Formula, Space group, Functional, Result
PdSr8As4, R-3m, ML-r²SCAN+rVV10, second-order elastic constant C33 45 GPa
MgCa2SbAs, Cmc21, ML-r²SCAN+rVV10 shifted to the HSE06 gap, absorption coefficient at 589 nm from direct transitions 2 per μm